Surrogate-model predictions

Formula  Space group  Case  Theory  Remark  Result
wurtzite GaN  P6_3mc  Mn-Zn pair (Mn_Ga–Zn_Ga)  estimated hybrid DFT (HSE06)  -  pairing energy (isolated defects minus complex) for neutral pair from neutral constituents 1.19 eV
monoclinic ZrO2  P2_1/c  Mo-Re pair (Mo_Zr–Re_Zr)  ML-hybrid DFT (HSE06)  shallow levels aren't counted  charge-state transition level (+3/+2) referenced to the VBM 2.66 eV
wurtzite BeO  P63mc  N on O's site next to Re on Be's site  estimated hybrid DFT (HSE06)  shallow levels aren't counted  charge-state transition level (0/-1) referenced to the VBM 7.36 eV
cuprite Cu2O  Pn-3m  Ti_i diffusion, q = +2  ML-estimated hybrid DFT (HSE06)  -  migration barrier 0.66 eV
zinc blende GaP  F-43m  Br-Zn pair (Br_P–Zn_Ga)  estimated hybrid DFT (HSE06)  shallow levels aren't counted  charge-state transition level (+1/0) referenced to the VBM 1.93 eV
wurtzite ZnO  P6_3mc  Ti_i diffusion, q = +4  surrogate DFT (r2SCAN)  -  migration barrier 1.39 eV
hexagonal La2O3  -  Na-O pair (Na_i–O_i)  ML-predicted hybrid DFT (HSE06)  shallow levels aren't counted  charge-state transition level (+1/-1) referenced to the VBM 2 eV
2H-WSe2  -  Co-Mn pair (Co_i–Mn_i)  ML-estimated hybrid DFT (HSE06)  -  pairing energy (isolated defects minus complex) for Co_i[+1] + Mn_i[+1] ⇌ (Co_i–Mn_i)[+2] -0.11 eV
HfO2  Pca2_1  C-Lu pair (C_O–Lu_Hf)  ML-estimated hybrid DFT (HSE06)  shallow levels aren't counted  charge-state transition level (+3/+2) referenced to the VBM 3.01 eV
wurtzite AlN  -  Li-P pair (Li_Al–P_N)  estimated hybrid DFT (HSE06)  -  pairing energy (isolated defects minus complex) for Li_Al[+1] + P_N[+3] ⇌ (Li_Al–P_N)[+4] 5.85 eV
InGaZnO4  P2/m  W-F pair (W_In–F_i), ordered alloy phase  ML-predicted hybrid DFT (HSE06)  -  pairing energy (isolated defects minus complex) for W_In[+3] + F_i[-1] ⇌ (W_In–F_i)[+2] 1.3 eV
zinc blende SiC  -  Be-Ni pair (Be_Si–Ni_i)  ML-estimated hybrid DFT (HSE06)  shallow levels aren't counted  charge-state transition level (0/-1) referenced to the VBM 1.48 eV